{"formula": "Ba2Ni2Cr", "sg": "C2/c", "xc": "ML-r²SCAN", "predicted band gap Eg [eV]": 0.00}
{"formula": "Ga₁₂Al₂TiBa₃", "sg": "C222", "xc": "ML-r²SCAN", "predicted band gap Eg [eV]": 0.00}
{"formula": "K₄Ge₂Bi₂OS₇I₂", "sg": "P1", "xc": "ML-r2SCAN+rVV10", "predicted band gap Eg [eV]": 2.32}
{"formula": "ZnLa₂RaTe₅", "sg": "P1̄", "xc": "ML-r2SCANh", "predicted band gap Eg [eV]": 1.76}
{"formula": "carbon bisulfide (CS₂)", "sg": "P2₁", "xc": "ML-r2SCAN+rVV10", "predicted band gap Eg [eV]": 2.34}
{"formula": "Ba₃MnGe₂Pd₂Au₁₀", "sg": "C2/m", "xc": "ML-GGA-PBEsol", "predicted band gap Eg [eV]": 0.00}
{"formula": "GaSi₃₂Ni₃SbAs₃", "sg": "C2/c", "xc": "ML-r2SCAN+rVV10", "predicted band gap Eg [eV]": 0.00}
{"formula": "HfPt2Cu9", "sg": "R-3m", "xc": "ML-r²SCAN", "predicted band gap Eg [eV]": 0.00}